We used a machine-learned model to estimate what the named method would give for every value below; these are not calculations or measurements. Some random noise has been added.

Question: For Br occupying one Se site adjacent to the H_Se substitutional defect in ZnSe, what is the pairing energy (isolated neutral defects minus neutral pair, positive if bound) in ML-estimated HSE06? Answer: 1.5 eV.
In this work, the minimum segregation energy (interface minus semiconductor interior, at the most favourable site) for Se on the Ge sublattice in the interfacial region of NbPd3/Ge(001) (remark: an idealized interface) at the ML-estimated r2SCAN level is -1.5 eV.
The value we adopt for the ML-estimated HSE06 binding energy (energy released when two neutral defects form a neutral pair) of one Mg atom in place of a host Si atom next to one Zr atom in place of a host Si atom in silicon is 2.0 eV.
ML-estimated r2SCAN | the Ag(001)/TiC(001) (rock salt structure) interface after the addition of a sheet density of 6.7e14 Mg atoms per cm² (remark: not checked against measurements) | work of separation after relaxation | about 1.6 J/m²
With the ML-estimated HSE06 functional, the neutral-pair binding energy for an extra Li atom between lattice sites adjacent to an empty Si lattice site in SiC (P63mc) works out to 5.24 eV.
The table lists the ML-estimated HSE06 neutral-pair binding energy for a single O atom replacing Se paired with the B_Mo substitutional defect at nearest-neighbour distance in monolayer MoSe2 as about 0.80 eV.
Applied to the defect in Ge made by adding the H interstitial to the vacancy-dopant cluster Te4V (remark: all defects neutral), ML-estimated HSE06 gives the binding energy of the added interstitial as about 1.0 eV.
The interfacial segregation energy that ML-estimated r2SCAN assigns to a single Co interstitial at the Si(110) face beneath a layer of HfGe2 (remark: an idealized interface) is -2.4 eV.
The work of separation (relaxed separated slabs minus the joined interface, per unit area, with the impurity on its preferred side) for the Cu(111)/TiO2(110) (rutile structure) junction incorporating 0.29 ML of C (remark: this method failed a lab check: a work of adhesion's change between two substrates), according to ML-estimated r2SCAN+rVV10, is 1.2 J/m².
Entry for one Fe atom in place of a host Si atom adjacent to an interstitial Al atom in SiGe, ordered as zinc blende (the real alloy is random): ML-estimated HSE06 neutral-pair binding energy (positive when the pair is more stable than its separate neutral parts) = 2.70 eV.
This section concerns the Pd interstitial at an interface site in the Ti/Si(110) stack (remark: an idealized interface), whose best-site segregation energy (interface minus semiconductor interior) in ML-estimated r2SCAN is -2.8 eV.
